Estimated by a model fitted to DFT

crystal  method  remark  result
orthorhombic Cr₃C₂(001)/bcc Li(110) interface  ML-r²SCAN+rVV10  -  work of interfacial separation 2.1 J/m2
zinc-blende AlSb(111)B/trigonal BaMg₂As₂(0001) interface  ML-r²SCAN+rVV10  -  work of interfacial separation 1.05 J/m2
cubic LaZn(110)/cubic LuPd(110) interface  ML-r²SCAN+rVV10  -  work of interfacial separation 1.96 J/m2
Fdd2 Au2O3(100) on Fd-3m Si(111)  ML-r²SCAN+rVV10  -  work of interfacial separation 4.34 J/m2
tetragonal CoPt(001)/cubic LaMg(110) interface  ML-r²SCAN+rVV10  -  work of interfacial separation 3.79 J/m2
hexagonal Nb₃S₄(101̄0)/L21 Co₂FeAl(110) interface  ML-r²SCAN+rVV10  -  work of interfacial separation 1.98 J/m2
B2 TiTc(111)/hexagonal Ti(0001) interface  ML-r²SCAN+rVV10  -  work of interfacial separation 5.22 J/m2
Ta(110) on Li3PO4(010) (lithiophosphate structure)  ML-r²SCAN+rVV10  this method failed a lab check: a work of adhesion's change between two substrates  work of separation (WoS) 0.77 J/m2
tetragonal HfO₂(001)/cubic CaTe(100) interface  ML-r²SCAN+rVV10  -  work of interfacial separation 0.62 J/m2
cubic MgPd(111)/trigonal Co₂AlSi₂(011̄1) interface  ML-r²SCAN+rVV10  -  work of interfacial separation 2.76 J/m2
cubic ZrRh₃(110)/rhombohedral KHoS₂(101̄4) interface  ML-r²SCAN+rVV10  this method failed a lab check: work of separation  work of interfacial separation 1.86 J/m2
fcc Pt(111)/cubic LaNi₂(110) interface  ML-r²SCAN+rVV10  -  work of interfacial separation 4.17 J/m2
Mo(110) on Al2SiO5(101) (andalusite structure)  ML-r²SCAN+rVV10  this method failed a lab check: a work of adhesion's change between two substrates  work of separation (WoS) 1.41 J/m2
β-Zr₂N₂S(0001)/rhombohedral NaRhO₂(101̄4) interface  ML-r²SCAN+rVV10  -  work of interfacial separation 1.73 J/m2
orthorhombic BaZnF₄(010)/cubic PbS(100) interface  ML-r²SCAN+rVV10  -  work of interfacial separation 0.5 J/m2
tetragonal Ni₃P(100)/monoclinic Pt₆Si₅(001) interface  ML-r²SCAN+rVV10  -  work of interfacial separation 3.22 J/m2